Estimates, from a fitted model

For each compound: ML-estimated highest phonon frequency [THz]; ML-estimated Debye temperature [K]; ML-estimated volume per atom V₀ [Å³]
Fe2S2Se is 12.1 296 16.97
Cs1.92Rb0.08PtF6 is 17.6 164 18.93
Ga2Sr2Ge3H6 is 43.0 332 15.67
Cl7K2RbRe is 10.3 167 28.5
PdMoO4 (palladium molybdenum oxide) (No. 52) is 26.1 279 13.54
Pd3OCu3Cl is 14.7 219 14.39
TbMnS3 (terbium manganese sulfide) (No. 62) is 10.6 315 19.69
Tl0.9P0.1 is 4.66 79.1 28.4
Cu2Pd3Se2 (copper palladium selenide) (No. 166) is 7.25 216 16.20
Sr9Mg2H10Sn3 is 25.7 301 21.6
NdMgSe3 (neodymium magnesium selenide) is 7.96 249 24.4
YbSi2Ru2 is 12.9 313 16.16
Bi1.24Sb0.76Te0.29Se2.71 is 5.62 180 28.2
Al0.17In0.83As (aluminum indium arsenide) is 10.3 256 26.8
Cl4CsPr is 7.16 177 31.2
Mg2CuWO6 (magnesium copper tungsten oxide) is 25.4 485 10.44